Compound, Symmetry, Functional, Volume [Å³/atom]
InPa3O8, R-3m, ML-r2SCAN+rVV10, 14.5
CoGaTaS5, P3m1, ML-r2SCAN+rVV10, 19.0
Sr2PdAl7, P-4m2, ML-r²SCAN, 21.5
Ra2Ba2O(O2)3, P4/nmm, ML-r2SCAN+rVV10, 17.7
Fe(ClO3)3, P6_3, ML-r2SCAN+U, 14.9
La2Ni3Al9, Cmcm, ML-GGA-PBEsol, 16.4
V11Rh, Immm, ML-r²SCAN, 13.1
SnAs2O6, Pbcn, ML-r²SCAN, 12.5